Estimates, from a fitted model

Product: KRbP2Se8
ML-estimated E_g: 2.24 eV